Properties predicted by machine learning for known or invented materials (not first-principles results)

1. a-Ti₀.₇Ba₀.₃O₁.₇: ML-r2SCAN+rVV10 (remark: a learned potential made the glass) energy of formation from the elements -3.38 eV per atom
2. InSiPS [P1]: ML-DFT (r2SCAN) shear modulus 20.6 GPa
3. Al₁₈Ca₂Cs₂Rb₄Zr [P1]: ML-DFT (r2SCAN) E_form -0.11 eV per atom
4. cubic BaF₂(110) on top of ZnBr₂(0001) [P-3m1], lattice match 2: ML-r2SCAN+rVV10 with HSE06 band edges band offset VBM(BaF₂) − VBM(ZnBr₂) -0.60 eV
5. Cu₄IrLa₂Ru [Pmc2₁]: ML-DFT (r2SCAN) E_form -0.21 eV per atom
6. Ti6InSbC4 [P63/mmc]: ML-DFT (r2SCAN) intrinsic resistivity at 300 K 20.7 micro-ohm cm
7. Cu₃Au(111)/single-layer arsenene junction: ML-r2SCAN+rVV10 Wad (unrelaxed) 1.07 J m⁻²
8. Sb4N2O11 [P-1]: ML-DFT (r2SCAN) effective mass of electrons 3.8 m_0
9. lithium triniobate [Cmcm], F substitutional on O: ML-r2SCAN with HSE06 band edges (remark: further charges may be stable) E(+/0) - E_VBM 3.89 eV
10. InTaO₄(010) covered by Ir(111): ML-r2SCAN+rVV10 with HSE06 band edges Schottky barrier Φn 2.03 eV
11. a-Al₀.₁₇Si₀.₇₃N₀.₁ (ρ = 1.877 g/cm³): ML-r2SCAN+rVV10 (remark: a learned potential made the glass) Young modulus 88 GPa
12. tetragonal YSi₂(001)/hexagonal VP(10-10) stack: ML-r2SCAN+rVV10 (remark: this method failed a lab check) ideal work of separation (W_sep) 1.86 J m⁻²
13. In₃Rh₄Zn₁₂ [Cmce], Rh–Zn exchange defect, charge: 0: ML-DFT (r2SCAN) formation energy of a pair of neighbouring anti-site defects 0.54 eV
14. Fe₅N [C2/c], neutral vacancy on the N sublattice, in the nitrogen-rich limit: ML-r2SCANh defect formation energy 0.89 eV
15. B₂GeO₇Zr [Imma]: ML-hybrid DFT (HSE06) predicted Eg 5.15 eV
16. Co₂Y₃ [Cmmm], neutral vacancy on the Co sublattice, in the cobalt-rich limit: ML-DFT (r2SCAN) defect formation energy 0.62 eV